Surrogate-model predictions

ML-HSE06 run on diamond cubic silicon (Fd-3m), bismuth substitutional paired with sodium in an interstitial position (remark: shallow levels aren't counted) finished: E(1+/0) - E_VBM = 0.95 eV
estimated HSE06 run on disilicon dinitride oxide (Si₂N₂O) (Cmc2₁), strontium dopant on a silicon site paired with the nitrogen vacancy (remark: shallow levels aren't counted) finished: E(2+/1+) - E_VBM = 0.69 eV
surrogate HSE06 run on rhombohedral LAO, gallium dopant on a lanthanum site paired with a zinc dopant on a lanthanum site (remark: shallow levels aren't counted) finished: E(1+/0) - E_VBM = 0.5 eV
estimated HSE06 run on c-indium(III) oxide, oxygen vacancy paired with iron in an interstitial position (remark: shallow levels aren't counted) finished: E(2+/1+) - E_VBM = 2.39 eV
estimated HSE06 run on wurtzite aluminum nitride, aluminum vacancy paired with manganese in an interstitial position (remark: shallow levels aren't counted) finished: E(2+/1+) - E_VBM = 1.45 eV
ML-HSE06 run on alpha-quartz silica (P3₂21), phosphorus dopant on an oxygen site paired with a scandium dopant on a silicon site (remark: shallow levels aren't counted) finished: E(1+/0) - E_VBM = 2.77 eV
ML-HSE06 run on hafnium silicate (HfSiO₄) (I4₁/amd), carbon dopant on a silicon site paired with chlorine in an interstitial position (remark: shallow levels aren't counted) finished: E(2+/1+) - E_VBM = 0.73 eV
surrogate HSE06 run on beta-gallium(III) oxide (C2/m), selenium dopant on an oxygen site paired with copper in an interstitial position (remark: shallow levels aren't counted) finished: E(4+/2+) - E_VBM = 0.84 eV